compound	method	remark	Schottky barrier Φ$_n$ [eV]
β-Ga$_2$O$_3$(001)/PdSn$_4$ interface	ML-r²SCAN with HSE06 band edges	this method failed a lab check	0.95
c-BN(110)/Ta$_5$Si$_3$ interface	ML-r²SCAN with HSE06 band edges	this method failed a lab check	3.02
ZnO(10-10)/MoPt$_2$Si$_3$ interface	ML-r²SCAN with HSE06 band edges	this method failed a lab check	-0.15
Cr3Ga on AlN(0001)	ML-r²SCAN with HSE06 band edges	this method failed a lab check	2.31
ZnO(000-1)/ScNi$_2$ interface	ML-r²SCAN with HSE06 band edges	this method failed a lab check	-0.07
SiGe(100)/YIr$_2$ interface	ML-r²SCAN with HSE06 band edges	this method failed a lab check	0.55
CdS(0001)/LaSi interface	ML-r²SCAN with HSE06 band edges	this method failed a lab check	-0.46
AlN(10-10)/Zr$_2$Rh interface	ML-r²SCAN with HSE06 band edges	this method failed a lab check	2.62
β-Ga$_2$O$_3$(-201)/YRh interface	ML-r²SCAN with HSE06 band edges	this method failed a lab check	-0.24
Mo3Si on AlGaN2(0001)	ML-r²SCAN with HSE06 band edges	this method failed a lab check	1.60
ZrGa2 on ZnTe(110)	ML-r²SCAN with HSE06 band edges	this method failed a lab check	1.04
Si(111)/AuGa$_2$ interface	ML-r²SCAN with HSE06 band edges	this method failed a lab check	0.74
AlGaN$_2$(0001)/Pd$_3$Sn interface	ML-r²SCAN with HSE06 band edges	this method failed a lab check	1.90
Ge(110)/Ti$_3$Ga interface	ML-r²SCAN with HSE06 band edges	this method failed a lab check	0.48
O-terminated diamond(100)/FeB$_4$ interface	ML-r²SCAN with HSE06 band edges	this method failed a lab check	3.14
InP(110)/V$_4$As$_3$ interface	ML-r²SCAN with HSE06 band edges	this method failed a lab check	0.36
O-terminated diamond(111)/Pd$_3$B interface	ML-r²SCAN with HSE06 band edges	this method failed a lab check	3.49
TiPt3 on 6H-SiC(0001)	ML-r²SCAN with HSE06 band edges	this method failed a lab check	1.64
PtSb on O-terminated diamond(001)	ML-r²SCAN with HSE06 band edges	this method failed a lab check	2.76
CaMg2 on diamond(001)	ML-r²SCAN with HSE06 band edges	this method failed a lab check	4.38
La2Ni3 on GaN(10-10)	ML-r²SCAN with HSE06 band edges	this method failed a lab check	1.01
NiSb on InAlAs2(110)	ML-r²SCAN with HSE06 band edges	this method failed a lab check	0.62
ZnTe(110)/WC interface	ML-r²SCAN with HSE06 band edges	this method failed a lab check	0.98
Pt5Ga3 on Ge(110)	ML-r²SCAN with HSE06 band edges	this method failed a lab check	0.63